Estimates for ideal, clean interfaces

Task: estimate the estimated r²SCAN+rVV10 result for a Hf(0001)/CuInSe$_2$(110) stack (remark: this method failed a lab check: work of separation).
Answer: work of separation per unit area 2.5 J/m^2

Task: estimate the estimated r²SCAN+rVV10 result for Fm-3m Cu(110) on Fm-3m ScSe(100).
Answer: work of separation per unit area 1.5 J/m^2

Task: estimate the estimated r²SCAN+rVV10 result for a Zr$_5$Ge$_3$(10-10)/AuZn(110) stack.
Answer: work of separation per unit area 3.5 J/m^2

Task: estimate the estimated r²SCAN+rVV10 result for a FeRh(110)/ZnAs(100) stack (remark: this method failed a lab check: work of separation).
Answer: work of separation per unit area 1.9 J/m^2

Q: What does estimated r²SCAN+rVV10 give for a CoSi(100)/FeRh(110) stack?
A: The work of separation per unit area is 3.8 J/m^2.

Task: estimate the estimated r²SCAN+rVV10 result for P42/mnm IrO2(101) on P212121 BaGeO3(001) (remark: this method failed a lab check: work of separation).
Answer: work of separation per unit area 1.3 J/m^2

Task: estimate the estimated r²SCAN+rVV10 result for a LaCu$_2$(10-11)/hexagonal GaN(11-20) stack (remark: this method failed a lab check: work of separation).
Answer: work of separation per unit area 1.8 J/m^2

Q: What does estimated r²SCAN+rVV10 give for a BaZnOS(010)/Y$_2$SiO$_5$(11-1) stack?
A: The work of separation per unit area is 0.7 J/m^2.

Q: What does estimated r²SCAN+rVV10 give for a Ta(100)/V$_5$Si$_3$(100) stack?
A: The work of separation per unit area is 5.7 J/m^2.

Q: What does estimated r²SCAN+rVV10 give for a FeAs$_2$(010)/BiNbO$_4$(010) stack?
A: The work of separation per unit area is 0.3 J/m^2.

Q: What does estimated r²SCAN+rVV10 give for NiAl(110)/ZrO$_2$(−111) (baddeleyite type) (remark: this method failed a lab check: a work of adhesion's change between two substrates)?
A: The interface separation energy is 1 J/m^2.

Q: What does estimated r²SCAN+rVV10 give for a NiSi$_2$(110)/ScSb(100) stack?
A: The work of separation per unit area is 1.2 J/m^2.